InZnMg6 (P-6m2, no. 187) was studied in ML-r²SCAN, where its bulk modulus B equals 45.6 GPa.
Cs2NbVY4 (P-6m2) was studied in ML-r²SCAN, where its bulk modulus B equals 21.6 GPa.